Estimates for ideal, clean interfaces

[estimated r²SCAN+rVV10] lanthanum oxytelluride (103) [I4/mmm]/magnesium silicide (110) [Fm-3m]: ideal work of separation = 1.1 J/m²